Properties predicted by machine learning for real and hypothetical materials (not calculations):

At the ML-r²SCAN+rVV10 with HSE06 band edges level, the tetragonal Co₂B(110)/trigonal SrZn₂As₂(0001) contact (remark: this method failed a lab check) shows an electron barrier of 0.54 eV. At the ML-r²SCAN+rVV10 with HSE06 band edges level, the cubic TiN(100)/orthorhombic Zn₂SnO₄(100) [spinel (110)] contact (remark: this method failed a lab check) shows an electron barrier of -0.13 eV. According to ML-r²SCAN+rVV10 with HSE06 band edges, the face-centered cubic Au(110)/cubic AlP(110) contact (remark: this method failed a lab check) has an electron barrier of 0.94 eV. According to ML-r²SCAN+rVV10 with HSE06 band edges, the tetragonal Nb₃B₂(100)/B1 LiF(100) contact (remark: this method failed a lab check) has an electron barrier of 4.61 eV. According to ML-r²SCAN+rVV10 with HSE06 band edges, Pnma Cr3C2(100) on Fddd Sc2Te3(001) (remark: this method failed a lab check) has an electron barrier of 0.17 eV. According to ML-r²SCAN+rVV10 with HSE06 band edges, the cubic Laves phase YPt₂(100)/hexagonal GaN(101̄0) contact, fit 2 (remark: this method failed a lab check) has an electron barrier of 1.39 eV. According to ML-r²SCAN+rVV10 with HSE06 band edges, the cubic CoSi₂(111)/cubic LiCl(100) contact (remark: this method failed a lab check) has an electron barrier of 4.63 eV. According to ML-r²SCAN+rVV10 with HSE06 band edges, Fddd TiSi2(001) on Ia-3 Gd2O3(110) (remark: this method failed a lab check; 4f levels left out) has an electron barrier of 1.41 eV. At the ML-r²SCAN+rVV10 with HSE06 band edges level, the hexagonal Hf(0001)/hexagonal WS₂(0001) contact (remark: this method failed a lab check) shows an electron barrier of 0.69 eV. According to ML-r²SCAN+rVV10 with HSE06 band edges, the cubic Nb₃Sn(110)/orthorhombic Ca₂SnO₄(010) contact (remark: this method failed a lab check) has an electron barrier of 0.64 eV. At the ML-r²SCAN+rVV10 with HSE06 band edges level, Fm-3m ScSe(100) on Pnma CaH2(011) (remark: this method failed a lab check) shows an electron barrier of 0.85 eV. At the ML-r²SCAN+rVV10 with HSE06 band edges level, the orthorhombic NiSi(111)/monoclinic ZrSe₃(001) contact (remark: this method failed a lab check) shows an electron barrier of 0.23 eV. At the ML-r²SCAN+rVV10 with HSE06 band edges level, the cubic LaSn₃(110)/tetragonal InGaSb₂(100) [zincblende (110)] contact (remark: this method failed a lab check) shows an electron barrier of 0.03 eV. At the ML-r²SCAN+rVV10 with HSE06 band edges level, the hexagonal PdTe(101̄0)/rhombohedral LaSb₅O₁₂(101̄1) contact (remark: this method failed a lab check) shows an electron barrier of 2.20 eV. At the ML-r²SCAN+rVV10 with HSE06 band edges level, C2/m Hf2Te(001) on R-3c InF3(01-12) (remark: this method failed a lab check) shows an electron barrier of 0.18 eV. At the ML-r²SCAN+rVV10 with HSE06 band edges level, the CsCl-type ErMg(100)/Te₂SeO₇(110) [Pmn2₁] contact (remark: this method failed a lab check; 4f levels left out) shows an electron barrier of 1.58 eV. At the ML-r²SCAN+rVV10 with HSE06 band edges level, the B2 TmTl(100)/cubic GaSb(110) contact (remark: this method failed a lab check; 4f levels left out) shows an electron barrier of 0.50 eV. According to ML-r²SCAN+rVV10 with HSE06 band edges, the orthorhombic ScSi(111)/columbite-type MgNb₂O₆(010) contact, fit 3 (remark: this method failed a lab check) has an electron barrier of 0.72 eV. At the ML-r²SCAN+rVV10 with HSE06 band edges level, the cubic Nb₃Pt(111)/cubic K₂SiF₆(111) contact (remark: this method failed a lab check) shows an electron barrier of 2.65 eV. At the ML-r²SCAN+rVV10 with HSE06 band edges level, the cubic Fe(110)/rhombohedral NaInS₂(101̄4) contact, fit 2 (remark: this method failed a lab check) shows an electron barrier of 0.16 eV. According to ML-r²SCAN+rVV10 with HSE06 band edges, the face-centered cubic Ag(110)/orthorhombic LiB₃O₅(100) contact (remark: this method failed a lab check) has an electron barrier of 2.90 eV. At the ML-r²SCAN+rVV10 with HSE06 band edges level, the orthorhombic Y₃Ge₅(011)/K2NiF4-type Ba₂ZrS₄(001) contact, fit 2 (remark: this method failed a lab check) shows an electron barrier of -0.59 eV. At the ML-r²SCAN+rVV10 with HSE06 band edges level, the rhombohedral Sb(0001)/hexagonal BeO(112̄0) contact (remark: this method failed a lab check) shows an electron barrier of 5.19 eV. At the ML-r²SCAN+rVV10 with HSE06 band edges level, Fd-3m TiW(100) [bcc (100)] on C2/c CaAl4O7(11-1) (remark: this method failed a lab check) shows an electron barrier of 1.29 eV.